Estimated by a model fitted to DFT

compound, method, remark, work of separation W_sep [J m-2]
rhombohedral KYS2(0001)/orthorhombic Cs2P3(001) stack, ML-r2SCAN+rVV10, -, 0.6
Fm-3m Cu(110) on R3m BaTiO3(11-20), ML-r2SCAN+rVV10, this method failed a lab check: work of separation, 1.03